Formula & Space group & Method & Vibrational free energy (100 K) [meV/atom] \\
\hline
C30H36B2O4 & P-1, triclinic & ML-r2SCAN+U & 207 \\
Ba1 Ga1 In1 S2 Se2 & Pmma, orthorhombic & ML-r2SCAN+rVV10 & 24 \\
O12 P3 Ti2 Tl1 & C2/c, monoclinic & ML-r2SCAN+U & 87 \\
La2 Te3 & Pnma, orthorhombic & ML-DFT (r2SCAN) & 9 \\
MgTi3O6 & R-3 & ML-DFT (r2SCAN) & 70 \\
Ca1 Mg1 O8 Sc4 & P-31m, trigonal & ML-DFT (r2SCAN) & 67 \\
WNi3 & P2/c & ML-DFT (r2SCAN) & 34 \\
F2 Ge1 Se1 & P2_1/c, monoclinic & ML-r2SCAN+U & 39 \\
Ag1 Al1 Fe1 Rh1 & F-43m, cubic & ML-DFT (r2SCAN) & 29 \\
Bi1 Cr1 F12 Tl1 & P-1, triclinic & ML-r2SCAN+rVV10 & 47 \\
triclinic CaGe2O5 & - & ML-DFT (r2SCAN) & 74 \\
O3 Ra2 Sr1 & Immm, orthorhombic & ML-DFT (r2SCAN) & 25 \\
Ba2LaNbO6 & R3 & ML-DFT (r2SCAN) & 44 \\
In1 S3 Y1 & P3m1, trigonal & ML-r2SCAN+rVV10 & 32 \\
Li1 Mo1 O6 Ti2 & P2_1/c, monoclinic & ML-DFT (r2SCAN) & 69 \\
As1 Ga4 Sb3 & P-43m, cubic & ML-r2SCAN+rVV10 & 23 \\
Bi1 Cu1 O3 Sr1 & P1, triclinic & ML-DFT (r2SCAN) & 42 \\
Fe2 Mg1 Nb1 & Fm-3m, cubic & ML-DFT (r2SCAN) & 35 \\
Co1 Ga2 Mn1 O6 & R3, rhombohedral & ML-r2SCAN+U & 72 \\
O6 Pt1 Sc1 Sr2 & P2_1/c, monoclinic & ML-DFT (r2SCAN) & 56 \\
Ge1 Ta8 & I4/mmm, tetragonal & ML-DFT (r2SCAN) & 18 \\
Y2MnCuAs2O2 & P-4m2 & ML-DFT (r2SCAN) & 37 \\
Ni3 O2 & R32, rhombohedral & ML-DFT (r2SCAN) & 56 \\
Ca5 Se6 Zn1 & C2/m, monoclinic & ML-r2SCAN+rVV10 & 22 \\
Bi2 O4 Tl2 & P2_1/c, monoclinic & ML-r2SCAN+rVV10 & 32 \\
Cs2 F6 Ge1 Na1 & Fm-3m, cubic & ML-r2SCAN+U & 31 \\
Cl1 Pr1 S1 & P4/nmm, tetragonal & ML-r2SCAN+U & 28 \\
Br4 Mg1 Rb2 & I4/mmm, tetragonal & ML-r2SCAN+rVV10 & 8 \\
Ni6 O12 Pd1 Pt2 & Imma, orthorhombic & ML-DFT (r2SCAN) & 67 \\
Ca2PrBiF10 & R32 & ML-DFT (r2SCAN) & 41 \\
BeTa2O6 & Pnma & ML-DFT (r2SCAN) & 79 \\
double perovskite Dy2NiRuO6 & - & ML-r2SCAN+U & 59 \\